ML estimates for materials that may not exist (not first-principles results).

We ran ML-r2SCAN+U on CuSc3O6 in Ibca and found that its log moment slope with log volume is 0.28.
When Cs2NaNiF6 in R3m is calculated with ML-r2SCAN+U, the log moment slope with log volume is 0.23.
We ran ML-r²SCAN on Eu2Cr2Si3 in C2/m and found that its log moment slope with log volume is 0.31.
When Mn2Mg5Au in Pbam is calculated with ML-r²SCAN, the log moment slope with log volume is 0.47.
When VSi2F6 in P-1 is calculated with ML-r2SCAN+U, the log moment slope with log volume is -0.02.
When Zn2MoO4 in P-1 is calculated with ML-r2SCAN+U, the log moment slope with log volume is 0.19.
When CaCu3Os4O12 in Im-3 is calculated with ML-r²SCAN, the log moment slope with log volume is 0.87.
When Mn2VAl in Fm-3m is calculated with ML-r²SCAN, the log moment slope with log volume is 1.15.
When Sr2DyMoZr6 in P2_1/c is calculated with ML-r2SCAN+U (remark: 4f moments left out), the log moment slope with log volume is 2.66.
We ran ML-r2SCAN+U on Ba2Ge2CuFeO6 in Pnc2 and found that its log moment slope with log volume is 0.07.
When MgFeIr4Al2 in P4/mmm is calculated with ML-r²SCAN, the log moment slope with log volume is 0.36.
When BaScNiPt2 in I-4m2 is calculated with ML-r²SCAN, the log moment slope with log volume is 4.55.